Machine-learning estimates, not calculations

the BaF2(110)–Mg(0001) interface was studied in ML-predicted r²SCAN+rVV10 (remark: this method failed a lab check: a work of adhesion's change between two substrates), where its separation work equals 0.35 J m⁻².
R-3m Sb(01-15) on Fd-3m LaRh2(110) was studied in ML-predicted r²SCAN+rVV10, where its ideal work of separation (W_sep) equals 2.43 J m⁻².
Within ML-predicted r²SCAN+rVV10, ThRh3(111) [Pm-3m] grown on BN(0001) [P6_3/mmc] (remark: this method failed a lab check: work of separation) is found to have an ideal work of separation (W_sep) of 0.58 J m⁻².
Within ML-predicted r²SCAN+rVV10, Bi(01-12) [R-3m] grown on CeO2(111) [Fm-3m] (remark: this method failed a lab check: work of separation) is found to have an ideal work of separation (W_sep) of 0.57 J m⁻².
IrF3(01-12) [R-3c] grown on K3AuO(110) [Pm-3m] was studied in ML-predicted r²SCAN+rVV10, where its ideal work of separation (W_sep) equals 1.19 J m⁻².
Within ML-predicted r²SCAN+rVV10, Rh(110) [Fm-3m] grown on LaZn(110) [Pm-3m] is found to have an ideal work of separation (W_sep) of 4.23 J m⁻².
Fd-3m LaPt2(110) on Cmcm ScGe2(010) was studied in ML-predicted r²SCAN+rVV10, where its ideal work of separation (W_sep) equals 2.88 J m⁻².
Cr(110) on LiYF4(112) (scheelite structure) was studied in ML-predicted r²SCAN+rVV10 (remark: this method failed a lab check: a work of adhesion's change between two substrates), where its separation work equals 0.83 J m⁻².
Pca21 HfO2(110) on P21/c As2Se3(010) was studied in ML-predicted r²SCAN+rVV10, where its ideal work of separation (W_sep) equals 0.49 J m⁻².
Within ML-predicted r²SCAN+rVV10, Fm-3m Al(111) on P3121 GeO2(01-11) (remark: this method failed a lab check: work of separation) is found to have an ideal work of separation (W_sep) of 2.56 J m⁻².
PrHg(110) [Pm-3m] grown on TaN(10-10) [P-62m] was studied in ML-predicted r²SCAN+rVV10, where its ideal work of separation (W_sep) equals 3.31 J m⁻².
Al4CO4(110) [Cmc2_1] grown on Li2ZrF6(10-10) [P-31m] was studied in ML-predicted r²SCAN+rVV10, where its ideal work of separation (W_sep) equals 0.99 J m⁻².
CoAl(100) [Pm-3m] grown on Li3NbO4(100) [I-43m] was studied in ML-predicted r²SCAN+rVV10 (remark: this method failed a lab check: work of separation), where its ideal work of separation (W_sep) equals 1.76 J m⁻².
BaNbO3(111) [Pm-3m] grown on BiO2(100) [C2/c] was studied in ML-predicted r²SCAN+rVV10 (remark: this method failed a lab check: work of separation), where its ideal work of separation (W_sep) equals 5.63 J m⁻².
NbPd3(112) [I4/mmm] grown on Er(10-10) [P6_3/mmc] was studied in ML-predicted r²SCAN+rVV10, where its ideal work of separation (W_sep) equals 3.54 J m⁻².
Within ML-predicted r²SCAN+rVV10, the B2O3(01−11)–Rh(001) interface (remark: this method failed a lab check: a work of adhesion's change between two substrates) is found to have a separation work of 0.55 J m⁻².